- Ag2CuMnO4 (space group C2/m): ML-r2SCAN+U effective mass of electrons 1.09 m₀
- KLa2LiO4 (space group Cmcm): ML-r2SCAN effective mass of electrons 0.96 m₀
- C15Li14O4P2 (space group C2/c): ML-r2SCAN+rVV10 effective mass of electrons 1.07 m₀
- BaCu4S4Sr (space group Cm): ML-r2SCAN, over all directions effective mass of electrons 0.46 m₀
- Br5Ni2O (space group Pc): ML-r2SCAN+U effective mass of electrons 5.9 m₀
- BaInF5 (space group Immm): ML-r2SCAN effective mass of electrons 0.60 m₀
- H18N14 (space group P21/c): ML-r2SCAN+rVV10 effective mass of electrons 3.3 m₀
- Au2Ca5N4 (space group P4/ncc): ML-r2SCAN effective mass of electrons 0.85 m₀
- Ga2S6TbTl (space group P21): ML-r2SCAN+rVV10 effective mass of electrons 0.67 m₀
- Dy2MgO6Ti (space group P21/c): ML-r2SCAN effective mass of electrons 3.9 m₀
- C14H10AgN5O3S2 (space group P2/c): ML-r2SCAN+rVV10 effective mass of electrons 5.5 m₀
- O8P2SeSr (space group P-1): ML-r2SCAN+U effective mass of electrons 3.9 m₀
- KO2W (space group Cmcm): ML-r2SCAN effective mass of electrons 1.56 m₀
- AsNa3 (space group P2/c): ML-r2SCAN effective mass of electrons 0.114 m₀
- ZrPb2O4 (space group P42/mbc): ML-r2SCAN+rVV10 effective mass of electrons 0.56 m₀
- C24H18N6O2 (space group Pnn2): ML-r2SCAN+rVV10 effective mass of electrons 5.2 m₀
- C13H14N2O3 (space group P-1): ML-r2SCAN+rVV10 effective mass of electrons 6.8 m₀
- C5H5ON3 (space group P-1): ML-r2SCAN+rVV10 effective mass of electrons 4.5 m₀
- Cl2F4KV (space group C2/m): ML-r2SCAN+rVV10 effective mass of electrons 8.8 m₀
- ordered In0.75Al0.25Sb (space group I-42m): ML-r2SCAN+rVV10 effective mass of electrons 0.051 m₀
- Cs3Y3ZrS8 (space group R-3m): ML-r2SCAN+rVV10 effective mass of electrons 0.60 m₀
- C10H10Cl2 (space group P21): ML-r2SCAN+rVV10 effective mass of electrons 3.6 m₀
- Cs2Li3TlO4 (space group P21/c): ML-r2SCAN effective mass of electrons 0.57 m₀
- Cl4Ga (space group C2/m): ML-r2SCAN+rVV10 effective mass of electrons 4.1 m₀